RuSi2 (Cmce), (100) surface, from the bulk band edges
functional: ML-r2SCAN meta-GGA
VBM depth below vacuum: 4.5 eV

Ba2Ca4Sb3Rh3O18 (P-1), (001) surface, from the bulk band edges
functional: ML-HSE06 hybrid DFT
VBM depth below vacuum: 4.7 eV

TiGe2N4 (Fd-3m), (100) surface, from the bulk band edges
functional: ML-r2SCAN meta-GGA
VBM depth below vacuum: 6.0 eV

MgMn(CO$_{3}$)$_{2}$ (R$\bar{3}$), (0001) face, from the bulk band edges
functional: ML-HSE06 hybrid DFT
VBM depth below vacuum: 6.1 eV

Sr$_{6}$YAl(BO$_{3}$)$_{6}$ (R$\bar{3}$), (11$\bar{2}$0) face, from the bulk band edges
functional: ML-r2SCAN meta-GGA
VBM depth below vacuum: 4.2 eV

neodymium monosilicate (Pnma), (001) face, from the bulk band edges
functional: ML-r2SCAN meta-GGA
remark: 4f levels left out
VBM depth below vacuum: 5.4 eV

rubidium hexaiodostannate (Fm$\bar{3}$m), (331) face, from the bulk band edges
functional: ML-r2SCAN+rVV10
VBM depth below vacuum: 6.1 eV

K$_{2}$Cu$_{3}$Hg$_{2}$Sb$_{2}$P$_{11}$ (Cmc2$_{1}$), (100) face, from the bulk band edges
functional: ML-HSE06 hybrid DFT
VBM depth below vacuum: 4.6 eV

MgIrF$_{6}$ (R$\bar{3}$), (0001) face, from the bulk band edges
functional: ML-r2SCAN meta-GGA
VBM depth below vacuum: 8.2 eV

C$_{44}$H$_{26}$ (P$\bar{1}$), (10$\bar{2}$) face, from the bulk band edges
functional: ML-r2SCAN meta-GGA
VBM depth below vacuum: 4.7 eV

GdYV2O8 (Pbam), (211) surface, from the bulk band edges
functional: ML-r2SCAN meta-GGA
VBM depth below vacuum: 7.7 eV

Cu$_{2}$BeSiSe$_{4}$ (I$\bar{4}$2m), (102) face, from the bulk band edges
functional: ML-r2SCAN+rVV10
VBM depth below vacuum: 5.1 eV

CaSnF$_{6}$ (Fm$\bar{3}$m), (111) face, from the bulk band edges
functional: ML-r2SCAN meta-GGA
VBM depth below vacuum: 10.5 eV

KCrF$_{4}$ (Cmcm), (010) face, from the bulk band edges
functional: ML-r2SCAN+U
VBM depth below vacuum: 5.2 eV

SnCuScSe$_{3}$ (Cmcm), (110) face, from the bulk band edges
functional: ML-HSE06 hybrid DFT
VBM depth below vacuum: 5.0 eV

cadmium tin nitride (I$\bar{4}$2d), (001) face, from the bulk band edges
functional: ML-HSE06 hybrid DFT
VBM depth below vacuum: 5.9 eV